Rough figures, taken from calculations and perturbed at random.

Approximate r²SCAN | Au migration by the vacancy mechanism in Co (P63/mmc, hcp, on Co's site, paired with a vacancy of Co) | activation energy for diffusion | about 2.83 eV
For a system consisting of Cl on O's site next to a vacancy of Zr in monoclinic ZrO2 (P21/c) (remark: Cl_O–v_Zr can rearrange into a lower defect), the approximate HSE metastable charge-state transition level (1−/2−) under the CBM is 2.48 eV.
This section concerns interstitial He diffusion in orthorhombic NiSi, whose migration energy along [0 1 0] in approximate r²SCAN is about 0.68 eV.
The barrier to long-range migration in three dimensions for interstitial P diffusion in rhombohedral LaAlO3 (q=-1) (remark: r2SCAN's barrier changed by -0.32 eV from the smaller supercell to the larger, so it may not be converged in the cell's size), according to approximate HSE, is 1.15 eV.
